Estimated by a model fitted to DFT

Calculations on Hf atom at an interstitial site carrying total charge +2 in Ga2O3 (C2/m) (β-phase) with estimated r2SCAN yield an energy barrier for diffusion (excluding formation) of 1.83 eV.
With surrogate HSE06, we obtain for Y on Zn's site next to a vacancy of Ga in InGaZnO4 (P2/m) (an ordered alloy) an energy gain upon Y_Zn(+1) + v_Ga(-3) → Y_Zn–v_Ga(-2) of 1.43 eV.
Calculations on a K_i interstitial beside an O atom occupying a N site in Si2N2O (Cmc21) with surrogate HSE06 (remark: shallow levels aren't counted) yield a ε(+2/0) − E_V of 3.15 eV.
With ML-estimated HSE06, we obtain for Sn on In's site next to interstitial Mn in CuAu-type InGaAs2 (an ordered alloy) an energy released by the reaction Sn_In(+1) + Mn_i(+1) → Sn_In–Mn_i(+2) of -0.22 eV.
With estimated DFT-HSE06, we obtain for the vanadium interstitial next to phosphorus replacing oxygen in monoclinic HfO2 (remark: shallow levels aren't counted) a (6+/4+) level relative to the valence band maximum of 1.69 eV.
With ML-HSE06, we obtain for substitutional Zr on the Ga sublattice beside a Cd_Ga substitution in wurtzite GaN a neutral-state association energy of 3.29 eV.
With ML-estimated HSE06, we obtain for a complex of the Mg_Ge substitutional defect and the Ni interstitial at nearest-neighbour separation in alpha-Ge a reaction energy gain for Mg_Ge(-2) + Ni_i(0) + 2 h⁺ → Mg_Ge–Ni_i(0) of 0.82 eV.
With surrogate HSE06, we obtain for a complex of substitutional beryllium on the aluminum sublattice and a nitrogen atom at an interstitial site in 2H-AlN a binding energy (positive if they attract) (Be_Al(0) + N_i(+1) → Be_Al–N_i(+1)) of 2.02 eV.